Machine-learning estimates, not calculations

ML-estimated r2SCAN predicts that the +3 state of La_C with a neighbouring V_C in SiC (space group P63mc) (4H) has a diffusion barrier of 5.43 eV.